1. monoclinic GeO3Pd (space group C2/m, #12), Ge antisite on the O site: an ML model of the study of a defect (r²SCAN+rVV10, against HSE06's band edges) (remark: further charges may be stable) defect formation energy for a midgap Fermi level, minimized over the allowed atomic chemical potentials 5.34 eV
2. rhombohedral As2SnTe4 (space group R-3m, #166): ML-DFT-HSE06 predicted band gap E_g 0.36 eV
3. interface of InxAl1−xSb (x = 0.0625) with In0.625Al0.375As0.8125Sb0.1875 (substrate: CdS(110)): ML-HSE06 + SOC (remark: this method failed a lab check) band offset VBM(In0.0625Al0.9375Sb) − VBM(In0.625Al0.375As0.8125Sb0.1875) 0.42 eV
4. tetragonal Ga8Ge(110) surface (space group I4/mmm, #139): ML-DFT-r2SCAN electron work function 4.29 eV